Properties predicted by machine learning for possibly hypothetical materials.

## Zr3Be on top of amorphous ZrO2
ML-r2SCAN results
remark: a learned potential made the glass; this method failed a lab check
eWF: 3.71 eV

## tetragonal BaTePt8Pb8 (110) surface (I4/mmm)
ML-r2SCAN results
E_vac − E_F: 3.76 eV

## tetragonal Ba10Ta3P3N7 (I-4m2)
ML-HSE06 results
estimated E_g: 0.00 eV

## tetragonal Sc7Si3 (001) surface (I4/mcm)
ML-r2SCAN results
E_vac − E_F: 3.64 eV